According to ML-r2SCAN, Mg₅Tc₂ in #194 has an interband ε_2 at 1.25 eV of 38. According to ML-r2SCAN+U, RaCdCrF7 in P21/c has an estimated E_g^dir of 3.9 eV. At the ML-r2SCAN level, BaCaY₂MgC₃ in #44 shows a total magnetic moment per atom of 0.00 μB/atom. According to ML-r2SCAN, PbFCl-type NdSeF has an electron effective mass in the ab plane of 0.28 m0. According to ML-r2SCAN, Ca₆ThSe₈ in #225 has a transverse acoustic velocity of 2.6 km s⁻¹. At the ML-r2SCAN level, Ta2PdZn in Cm shows an absorption cross section per particle volume (C_abs/V) for a small sphere immersed in water, 400 to 700 nm of 15 μm²/μm³. At the ML-r2SCAN level, Ti₂Zn₂GaAl in #187 shows a lowest free-carrier plasma energy of 2.4 eV. According to ML-r2SCAN+rVV10, SrCa₂As₂ in #164 has a highest zone-center longitudinal optical phonon frequency of 250 cm^-1. At the ML-r2SCAN+rVV10 level, Rb₂Te(111) on top of GeSe(100) shows a smallest cross-interface atomic separation of 3.2 Å. According to ML-r2SCAN+rVV10 and r2SCAN, SnMo₂O₈ in #164 has a binding energy of the hole polaron of 300 meV. At the ML-r2SCAN level, AuScO₂ in #166 shows a valence-band separation E_v1 − E_v2 of 0.24 eV. At the ML-r2SCAN level, Sr11Cu8Si6Ag3 in P4/nmm shows a transport spin polarization of 1 %.